Li2Cr2O7·2H2O in C2/c, No. 15 / ML-r²SCAN / electronic dielectric constant 3.10
Eu2Ge2S7 in Fd-3m, No. 227 / ML-HSE06 / static dielectric constant ε0 15.9
SbPd5S in P4/mmm, No. 123 / ML-r²SCAN / Drude plasma frequency 3.97 eV
RbMgScF6 in Imma, No. 74 / ML-r²SCAN / ΔEf -3.84 eV/atom
HgCd2Te2S in Cmc21, No. 36, substitutional cerium impurity at the cadmium site (Ce_Cd), in the growth that favours it most / ML-r2SCAN+rVV10 with HSE06 band edges (remark: further charges may be stable) / energy of defect formation with the Fermi level at the gap centre 1.25 eV
InxGa1−xAs (x = 0.1875)–In0.1875Al0.4375Ga0.375As0.8125P0.1875 heterointerface, strained to GaAs (001) / ML-HSE06 + SOC (remark: this method failed a lab check) / conduction-band edge of In0.1875Al0.4375Ga0.375As0.8125P0.1875 above that of In0.1875Ga0.8125As 0.50 eV
CaIr on amorphous SiO2 / ML-r²SCAN (remark: a learned potential made the glass) / unrelaxed work of separation 1.94 J/m²
bilayer VIrTe4 / ML-r2SCAN+rVV10 (remark: this method failed a lab check) / separation work 0.413 J/m²
monolayer ZrSe2 on Tl(0001) / ML-r2SCAN+rVV10 / unrelaxed work of separation W_sep 0.62 J/m²
MgHgGe2As4 in I-4, No. 82 / ML-r2SCANh (remark: without LO-TO splitting) / highest phonon wavenumber at q = 0 (without LO–TO splitting) 307 cm-1
Th2KRhO6 in I4/m / ML-r²SCAN (remark: without LO-TO splitting) / highest phonon wavenumber at q = 0 (without LO–TO splitting) 661 cm-1
NiAlF6 in R-3, No. 148, (10-11)-oriented surface, from the bulk band edges / ML-r²SCAN / VBM depth below vacuum 10.24 eV